Estimates, from a fitted model

For each compound: ML-estimated bandgap [electron volts]; ML-estimated Debye temperature θ_D [kelvins]; ML-estimated atomic volume [Å³/atom]; ML-estimated shear modulus [GPa]; ML-estimated polycrystalline bulk modulus [GPa]
Li3As0.2N0.8 = 2.1 630 11.73 38 45.3
ordered Si0.5Sn0.5S2 (space group I-4, no. 82) = 3.2 230 24.4 13 20.7
Ag2BaSnTe4 = 0.9 140 32.8 13 27.7
Na0.3Au0.7Se = 1.0 140 23.6 12 30.6
Bi2Cr5F21 = 3.1 340 13.15 33 37.1
Ga0.06P0.94 = 1.3 350 21.4 22 30.6
BrCl3 (space group P-1) = 2.6 140 28.8 4.5 7.3
Pb0.38Ge0.62O = 2.0 260 16.40 27 47.9
AgBaBe3LaS6 = 2.7 320 19.79 35 62
ClSeY = 3.1 220 28.2 18 30.5
Cu0.08Ag0.92NdO2 = 3.3 270 17.82 29 102
AlCeS3 = 2.0 320 21.4 32 71
GaSe0.9Ir0.1 = 1.7 250 23.0 27 54
Cs0.6Rb1.4MoCl6 = 1.7 150 28.8 6.8 13.2
H2O4Zn3 = 3.8 370 11.22 26 67
Ba3Fe2Ru3S10.8Se1.2 (space group Ia-3d, no. 230) = 0.62 250 22.5 23 47.9
CuNbRb2Te4 = 1.4 130 36.2 7.6 15.9
Li2CdSiSe0.08S3.92 = 3.6 320 20.6 19 48.3
RbTiP0.2As0.8O5 (space group Pna21, no. 33) = 3.3 430 14.63 46 80
KRb2S4V = 2.3 180 30.2 7.7 18.5
NaO2Pr = 4.6 390 15.32 46 85
Li2ZnSn0.42Ge0.58S4 = 2.9 330 20.5 20 44.8
BiLuO3 (space group P-3m1, no. 164) = 2.8 280 14.73 46 87
vanadium pentachloride (VCl5) = 1.9 170 26.2 5.7 9.5